Machine-learning estimates, not calculations

When MoSe2(0001)/Ag2GeS3(010) is calculated with ML-predicted r2SCAN+rVV10, the work of separation W_sep is 0.32 J/m2.

We ran ML-predicted r2SCAN+rVV10 on Cr5B3(112)/YGe3(010) and found that its work of separation W_sep is 3.41 J/m2.

When NaLuS2(10-14)/MgIn2S4(100) is calculated with ML-predicted r2SCAN+rVV10, the work of separation W_sep is 0.47 J/m2.

When TiAl3(112)/Ti5Te4(100) is calculated with ML-predicted r2SCAN+rVV10, the work of separation W_sep is 0.95 J/m2.